Estimates, from a fitted model

Columns: ML-estimated Debye θ [K]; ML-estimated coefficient of thermal conductivity [W/(m K)]
LuCu2Bi2Se2F4 | 211, 0.82
LuPd4P2 | 251, 9.6
TiGeTe3 | 192, 1.26
ErGe2Pd5 | 241, 9.3
NaAg0.05Cu2.95Ru4O12 | 527, 6.8
YPPt3 | 228, 9.6
LaRh2Ge2 | 314, 18.1
tetragonal Zr2Ni0.53Fe0.47 (space group I4/mcm) | 233, 6.8